Surrogate-model predictions

ML-HSE06 predicts that Be on Ga's site next to Ti on Ga's site in wurtzite GaN (space group P63mc) has a pairing energy (energy cost of separating the pair) for E<sub>F</sub> = E<sub>v</sub> + E<sub>g</sub>/2 of 0.58 eV.
ML-predicted HSE06 gives the complex formed by C incorporated on the O sublattice and Cu incorporated on the Al sublattice (CO–CuAl) in α-alumina a pairing energy (energy cost of separating the pair) for neutral defects of 4.06 eV.
surrogate HSE06 gives Si on Hf's site next to W on Hf's site in HfO2 (space group Pca21) a pairing energy (energy cost of separating the pair) for Si<sub>Hf</sub><sup>•</sup> + W<sub>Hf</sub><sup>••</sup> → (Si<sub>Hf</sub>-W<sub>Hf</sub>)<sup>•••</sup> of 0.35 eV.
surrogate HSE06 predicts that the complex formed by a Lu substitutional and Co at an interstitial site (Lu<sub>Si</sub>–Co<sub>i</sub>) in diamond cubic silicon has a pairing energy (energy cost of separating the pair) for Lu<sub>Si</sub><sup>•</sup> + Co<sub>i</sub><sup>•</sup> → (Lu<sub>Si</sub>-Co<sub>i</sub>)<sup>••</sup> of 0.36 eV.
estimated HSE06 predicts that the complex formed by Sc incorporated on the Si sublattice and Sn incorporated on the C sublattice (ScSi–SnC) in 4H-silicon carbide has a pairing energy (energy cost of separating the pair) for E<sub>F</sub> = E<sub>v</sub> + E<sub>g</sub>/2 of 0.02 eV.